Output of a DFT surrogate (not first-principles results):

Rb<sub>6</sub>TeBr<sub>4</sub> [R-3c] | ML-DFT-HSE06 | predicted bandgap energy: 2.34 eV
Sr<sub>9</sub>Fe<sub>3</sub>Se<sub>2</sub> [P-3m1] | ML-DFT-HSE06 | predicted bandgap energy: 0.00 eV
CsRbSrGeTe<sub>4</sub> [C2] | ML-DD-r²SCANH with spin-orbit coupling | predicted bandgap energy: 2.13 eV
CuPt [P6<sub>3</sub>/mmc] | ML-DFT-HSE06 | predicted bandgap energy: 0.00 eV
LiNiVO4 [P4322] | ML-DFT-HSE06 | predicted bandgap energy: 3.94 eV
Ca<sub>3</sub>Sc<sub>2</sub>Pd<sub>3</sub>O<sub>10</sub> [P4<sub>1</sub>2<sub>1</sub>2] | ML-DFT-HSE06 | predicted bandgap energy: 2.70 eV
C<sub>8</sub>H<sub>10</sub>BrN<sub>3</sub>O<sub>2</sub> [Cc] | ML-GW (G0W0@r²SCAN) | predicted bandgap energy: 5.28 eV
NaCoF<sub>4</sub> [P1] | ML-DFT-HSE06 | predicted bandgap energy: 4.01 eV
KGeTaO5 [Pnna] | ML-DFT-HSE06 | predicted bandgap energy: 5.54 eV
(H<sub>3</sub>O)<sub>4</sub>GeNbF<sub>12</sub> [P-1] | ML-DFT-HSE06 | predicted bandgap energy: 2.46 eV
Sr<sub>2</sub>HfSn<sub>3</sub>I<sub>14</sub> [P1] | ML-DFT-HSE06 | predicted bandgap energy: 2.61 eV
K<sub>2</sub>HgMnCl<sub>6</sub> [Fm-3m] | ML-DFT-HSE06 | predicted bandgap energy: 1.62 eV